Values estimated by a neural network for known or invented materials (not first-principles results):

When TlIBr4 in C2/c is calculated with ML-r²SCAN+rVV10, the E_f is -0.39 eV/atom.
We ran ML-r²SCAN with HSE06 band edges on the ZrN/AlGaN2(000-1) metal-semiconductor junction (remark: this method failed a lab check) and found that its n-type Schottky barrier is 1.71 eV.
When the ZrRh3/c-BN(110) metal-semiconductor junction is calculated with ML-r2SCAN, the interface energy E_int is 3.45 J/m^2.
We ran ML-r²SCAN+rVV10 on SnO2(101) covered by Na(100), fit 2 (remark: this method failed a lab check) and found that its work of separation per unit area is 1.87 J/m^2.
We ran ML-r2SCAN on Mg6Co3Sn4Pd9 in C2/m and found that its bare plasma frequency ωpl is 3.76 eV.
When HfSe3(001) covered by SrY2O4(001) is calculated with ML-r²SCAN+rVV10 (remark: this method failed a lab check), the work of separation per unit area is 0.39 J/m^2.
We ran ML-HSEsol on Te4S2 in C2/m and found that its E_f is 0.10 eV/atom.
When Ba7BrClF12 in P-6 is calculated with ML-r2SCAN, the effective mass of electrons is 0.62 m₀.
We ran ML-DD-RSH-CAM on a nitrogen dopant on an oxygen site in antimony(III) oxide fluoride (SbOF) in Pnma (remark: further charges may be stable) and found that its ε(0/-1) − Ev is 1.64 eV.
We ran ML-r²SCAN+rVV10 on Si(111) covered by KI(110) (remark: this method failed a lab check) and found that its work of separation per unit area is 0.66 J/m^2.
When ZnPtF6(11-20) covered by Na(110) is calculated with ML-r²SCAN+rVV10 (remark: this method failed a lab check), the work of separation per unit area is 3.80 J/m^2.
We ran ML-r²SCAN+rVV10 on the (100) surface of cadmium monoxide (CdO) in Pnma (from the bulk band edges) and found that its ionization potential is 5.44 eV.